ML-r²SCAN+U predicts that FeMg2F6 (P42/mnm) (absolute temperature 300 K) has a lattice contribution to thermal conductivity in the isotopically pure limit of 10.4 W m⁻¹ K⁻¹.
ML-r²SCAN+rVV10 predicts that HgMn3Te4 (P-43m) has an isotropic average of the lattice thermal conductivity tensor at 300 K without isotopic disorder (phonon Boltzmann equation, r2SCAN meta-GGA) of 1.53 W m⁻¹ K⁻¹.
ML-r2SCAN predicts that SnGe2Si (I-42d) has an isotropic average of the lattice thermal conductivity tensor at 300 K without isotopic disorder (phonon Boltzmann equation, r2SCAN meta-GGA) of 34 W m⁻¹ K⁻¹.
ML-r2SCAN gives PbSi3C4 (P-43m) (temperature: 300) an isotropic average of the lattice thermal conductivity tensor at 300 K without isotopic disorder (phonon Boltzmann equation, r2SCAN meta-GGA) of 92 W m⁻¹ K⁻¹.
ML-r2SCAN predicts that CuSrO2 (Cmmm) (absolute temperature 300 K) has a lattice contribution to thermal conductivity in the isotopically pure limit of 7.7 W m⁻¹ K⁻¹.
ML-r²SCAN+rVV10 gives Sn2BF7 (Pmm2) (absolute temperature 300 K) a lattice contribution to thermal conductivity in the isotopically pure limit of 0.68 W m⁻¹ K⁻¹.
ML-r2SCAN predicts that CoIn2Sc3Sr4Sb2O18 (P1) (absolute temperature 300 K) has a lattice contribution to thermal conductivity in the isotopically pure limit of 3.3 W m⁻¹ K⁻¹.
ML-r2SCAN predicts that KH3Se2O6 (potassium trihydrogen selenite) (Pbcn) (absolute temperature 300 K) has a lattice contribution to thermal conductivity in the isotopically pure limit of 1.06 W m⁻¹ K⁻¹.